Approximate values: calculated results with some random noise added.

For a system consisting of migration of the Ge_Ni–V_Ni pair in fcc Ni, the approximate DFT-r2SCAN highest TS energy among impurity hops is 0.7 eV.
The W_sep that approximate r2SCAN+rVV10 assigns to M'-GdTaO4(001) on an orthorhombic Gd3NbO7(010) substrate is about 1.37 J m-2.
Method: approximate DFT-HSE06; property: binding energy (neutral pair from neutral constituents, energy released on pairing); structure: the vacancy-nitrogen pair (V_O–N_O) in alpha-Al2O3 (R-3c, #167); value: about 1.33 eV.
Evaluating the binding energy ((Ca_Al–Zr_Al)′ from Ca_Al′ + Zr_Al×, energy released on pairing) for the zirconium-calcium pair (Zr_Al–Ca_Al) in w-AlN with approximate PBE0 gives about 0.4 eV.
The binding energy (neutral pair from neutral constituents, energy released on pairing) obtained with approximate DFT-HSE06 for Al on Hf's site next to Sc on Hf's site in HfZrO4 (Pc, an ordered alloy) (remark: the host may rearrange around Al_Hf–Sc_Hf(0)) is about 1.1 eV.
Checked the approximate r2SCAN (VASP, unrelaxed) n-SBH change for interstitial Sb in the amorphous film of an a-Zr0.50Si0.50/Si contact (site 2, 4 Zr and 5 Si neighbors, sample 2) and got about -0.2 eV.
